Zr3TeN in Pm-3m | ML-r2SCAN | bulk modulus B0 145 GPa
Pd5Al2 in P21 | ML-r2SCAN | bulk modulus B0 168 GPa